Neural-network predictions for materials that may not exist (not first-principles results):

cobalt aluminide (100) grown on sodium fluoride (110) by ML-r²SCAN+rVV10 (remark: this method failed a lab check) → work per unit area to separate the interface into two free surfaces 0.98 J/m^2
hexagonal carbon(0001) grown on rhombohedral alumina(01-12) by ML-r²SCAN+rVV10 (remark: this method failed a lab check) → work per unit area to separate the interface into two free surfaces 0.40 J/m^2